# Values estimated by a neural network for real and hypothetical materials

Ga$_{3}$Zn$_{3}$Ag (P6$_{3}$/m) was studied in ML-r2SCAN, where its shear modulus equals 15.2 GPa.